Estimates from a network trained on simulations (not simulated directly).

Pb₂NbO₂(SeO₃)₂Br (P2₁), antisite O on the Br sublattice (OBr) / ML-r²SCAN with HSE06 band edges (remark: further charges may be stable) / acceptor ionization energy (-/0) 1.1 eV
La₃Au₃BiSb₃ (C2) / ML-r²SCAN / Tr(κ_L)/3 of the isotopically pure material at 300 K (BTE, r2SCAN functional) 1.4 W/mK
Sc₂NbSn (P2₁/m) / ML-r²SCAN / predicted band-gap energy 0.0 eV
Cs₃ZnCl₅ (I4/mcm), (100) slab / ML-r²SCAN+rVV10 / surface energy 0.3 J m-2
BaV5CuNiGe6 (P-62m) / ML-r²SCAN / bulk modulus B 101 GPa
Al₂TiO₅ (Cmcm), F atom occupying an O lattice site (FO), growth conditions most conducive to defect formation / ML-r²SCAN with HSE06 band edges (remark: further charges may be stable) / energy of defect formation with the Fermi level at the gap centre -0.8 eV
CdO(100) [Fm3̄m]/CuInSe₂(101) [I4̄2d] heterostructure / ML-r²SCAN+rVV10 with HSE06 band edges / hole barrier from CdO into CuInSe₂ -0.9 eV
Zn₃Be₁₂GeSe₁₆ (I4̄3m), (411) slab / ML-r²SCAN+rVV10 / surface energy 0.8 J m-2
LuScO₂ (R3̄m) / ML-r²SCAN / formation energy -3.1 eV/atom
Tl₂HgF₂Cl₂ (C2/m) / ML-r²SCAN+rVV10 / formation energy -1.5 eV/atom
CsYMnTe₃ (Pmn2₁) / ML-r²SCAN / r2SCAN electronic dielectric constant 5.8
ordered CdTe₀.₅Se₀.₅ (Cm), antisite Te on the Cd sublattice (TeCd) / ML-r²SCAN+rVV10 with HSE06 band edges (remark: further charges may be stable) / (0/+) charge transition level above the VBM 0.5 eV
LaPd2Ag (Pmma), (001) surface / ML-RPBE / DFT-RPBE CH₃ adsorption energy 0.9 eV
a-SiO₂/a-HfO₂ heterostructure with a ternary oxide interlayer of 50 cation% Al and 50 cation% Te / ML-r²SCAN (remark: a learned potential made the glass; this method failed a lab check; the HfO2 is largely crystalline) / V_th shift -0.37 V
CaZrO₃ (P6₁) / ML-r²SCAN / r2SCAN electronic dielectric constant 3.8
CdNiO2 (R-3m), (10-14) surface / ML-r²SCAN+U / E_vac − E_VBM 4.8 eV